{"compound": "magnesium pyrovanadate (001) covered by lutetium(0001)", "method": "ML-r2SCAN+rVV10 with HSE06 band edges", "remark": "this method failed a lab check", "Schottky barrier height for electrons [eV]": 0.42}
{"compound": "AgYTe2(101) covered by ZrPtGe(001)", "method": "ML-r2SCAN+rVV10 with HSE06 band edges", "remark": "this method failed a lab check", "Schottky barrier height for electrons [eV]": 0.63}
{"compound": "AlGaN2(010) [wurtzite (10-10)] covered by HoRh(100)", "method": "ML-r2SCAN+rVV10 with HSE06 band edges", "remark": "this method failed a lab check; 4f levels left out", "Schottky barrier height for electrons [eV]": 2.03}
{"compound": "Fm-3m VH2(111) on P-421m BaTe3(100)", "method": "ML-r2SCAN+rVV10 with HSE06 band edges", "remark": "this method failed a lab check", "Schottky barrier height for electrons [eV]": 0.59}
{"compound": "KDyS2(10-14) covered by tantalum(110)", "method": "ML-r2SCAN+rVV10 with HSE06 band edges", "remark": "this method failed a lab check; 4f levels left out", "Schottky barrier height for electrons [eV]": 0.34}
{"compound": "iron trigallide (001) covered by ruthenium(10-11)", "method": "ML-r2SCAN+rVV10 with HSE06 band edges", "remark": "this method failed a lab check", "Schottky barrier height for electrons [eV]": 0.45}
{"compound": "Im-3m W(110) on Imma SiB3(100)", "method": "ML-r2SCAN+rVV10 with HSE06 band edges", "remark": "this method failed a lab check", "Schottky barrier height for electrons [eV]": 0.87}
{"compound": "lithium oxide (111) covered by titanium nitride (100), coincidence cell 2", "method": "ML-r2SCAN+rVV10 with HSE06 band edges", "remark": "this method failed a lab check", "Schottky barrier height for electrons [eV]": 3.04}
{"compound": "P63/mmc Co(0001) on I-42m Cu2CdSnTe4(101)", "method": "ML-r2SCAN+rVV10 with HSE06 band edges", "remark": "this method failed a lab check", "Schottky barrier height for electrons [eV]": 0.16}
{"compound": "Fm-3m TbTe(100) on F-43m ZnS(111)A", "method": "ML-r2SCAN+rVV10 with HSE06 band edges", "remark": "this method failed a lab check; 4f levels left out", "Schottky barrier height for electrons [eV]": 0.76}
{"compound": "lutetium stannate (110) covered by LaCuO3(11-20)", "method": "ML-r2SCAN+rVV10 with HSE06 band edges", "remark": "this method failed a lab check", "Schottky barrier height for electrons [eV]": 2.78}
{"compound": "Pm-3m CuAu3(110) on Pnma LaYO3(100)", "method": "ML-r2SCAN+rVV10 with HSE06 band edges", "remark": "this method failed a lab check", "Schottky barrier height for electrons [eV]": 3.57}
{"compound": "trigonal germanium dioxide (10-11) covered by zirconium disilicide (010)", "method": "ML-r2SCAN+rVV10 with HSE06 band edges", "remark": "this method failed a lab check", "Schottky barrier height for electrons [eV]": 0.40}
{"compound": "Fm-3m HfN(100) on Fm-3m CeO2(111)", "method": "ML-r2SCAN+rVV10 with HSE06 band edges", "remark": "this method failed a lab check", "Schottky barrier height for electrons [eV]": 0.78}
{"compound": "lanthanum oxytelluride (101) covered by TiW(100) [bcc (100)]", "method": "ML-r2SCAN+rVV10 with HSE06 band edges", "remark": "this method failed a lab check", "Schottky barrier height for electrons [eV]": 0.60}
{"compound": "Ba3P4(100) covered by VTc(110)", "method": "ML-r2SCAN+rVV10 with HSE06 band edges", "remark": "this method failed a lab check", "Schottky barrier height for electrons [eV]": 0.44}